ML estimates for materials that may not exist:

compound; method; remark; work of separation per unit area [J/m²]
LaSe(100) on LuNiSb(100); ML-r2SCAN+rVV10; this method failed a lab check; 1.58
SrGd2O4(100) on Bi2Te3(0001); ML-r2SCAN+rVV10; this method failed a lab check; 0.31
Ag(110) on TiC(100); ML-r2SCAN+rVV10; this method failed a lab check; 1.65
P4/nmm BaHBr(001) on P63/mmc MoTe2(0001); ML-r2SCAN+rVV10; this method failed a lab check; 0.24
SrS(100) on BaMg2As2(0001); ML-r2SCAN+rVV10; this method failed a lab check; 0.77
NdPdBi(110) on Sr3Sn2O7(100); ML-r2SCAN+rVV10; this method failed a lab check; 0.87
polar orthorhombic ZrO2(110) on GaBO3(10-14); ML-r2SCAN+rVV10; this method failed a lab check; 1.70
ZrB2(10-11) on AlF3(10-14), fit 2; ML-r2SCAN+rVV10; this method failed a lab check; 0.99
FeS2(100) on Ta2O5(100); ML-r2SCAN+rVV10; this method failed a lab check; 1.09
Ta3S2(010) on PtSi(011); ML-r2SCAN+rVV10; this method failed a lab check; 0.65
Cmc21 Ge2ON2(110) on Fm-3m MgSe(100); ML-r2SCAN+rVV10; this method failed a lab check; 1.16
TiSi(210) on Y2Ti2O7(100); ML-r2SCAN+rVV10; this method failed a lab check; 1.22
ZnO(11-20) on CsAgO(101), fit 2; ML-r2SCAN+rVV10; this method failed a lab check; 0.74
Fm-3m NbN(100) on P-31m Ta2N(10-10); ML-r2SCAN+rVV10; this method failed a lab check; 3.61
Cmcm FeAl6(001) on F-43m AlP(110); ML-r2SCAN+rVV10; this method failed a lab check; 1.42
BaAl2O4(0001) on Cu2O(111), fit 2; ML-r2SCAN+rVV10; this method failed a lab check; 1.65
Fm-3m Th(100) on F-43m CdTe(110); ML-r2SCAN+rVV10; this method failed a lab check; 1.54
WB2(0001) on Nb2B3(010); ML-r2SCAN+rVV10; this method failed a lab check; 5.64
P63/mmc SrCuAs(10-10) on Ima2 Ba2In2O5(100); ML-r2SCAN+rVV10; this method failed a lab check; 2.05
Sb2Te3(0001) on GaAs(100); ML-r2SCAN+rVV10; this method failed a lab check; 0.39
Nb(111) on Nb3B4(001); ML-r2SCAN+rVV10; this method failed a lab check; 4.90
Ni3P(110) on HfSnO4(101) [P-1] [baddeleyite (-101)]; ML-r2SCAN+rVV10; this method failed a lab check; 1.57
ScAl3N4(010) [wurtzite (11-20)] on Cs2PtC2(10-10); ML-r2SCAN+rVV10; this method failed a lab check; 0.35
KMgF3(110) on SrCN2(01-12); ML-r2SCAN+rVV10; this method failed a lab check; 0.92